Machine-learning estimates for materials that may not exist (not calculations):

Within ML-hybrid DFT (HSE06), orthorhombic SrRbAsS4 (Pnma, #62) is found to have an estimated energy gap of 2.81 eV.
rhombohedral PdBa2Sb2 (R-3m, #166) was studied in ML-r2SCAN+rVV10, where its estimated energy gap equals 0.00 eV.
the (013) orthorhombic CuPd3Mn2 surface (Pmmm, #47) was studied in ML-RPBE, where its ΔE_C (RPBE) equals 2.97 eV.
The Pd_Ga–Ga_Pd double antisite in tetragonal Ga2Pd2La (I4/mmm, #139) (charge: 0) was studied in ML-DFT (r2SCAN), where its site-exchange energy for two neighboring atoms equals 0.64 eV.
orthorhombic MoFe2O6 (Pbcn, #60) was studied in ML-hybrid DFT (HSE06), where its estimated energy gap equals 2.80 eV.
Within ML-hybrid DFT (HSE06), NiCaI4 (C2/m) is found to have an estimated energy gap of 2.47 eV.
Interstitial nitrogen in triclinic C14H12N4 (P-1, #2) was studied in ML-hybrid DFT (HSE06) (remark: further charges may be stable), where its (0/-) CTL above the VBM equals 2.33 eV.
Within ML-DFT (r2SCAN), the (130) orthorhombic Cu5Na2S5 surface (Cmcm, #63) is found to have an E_vac − E_F of 4.82 eV.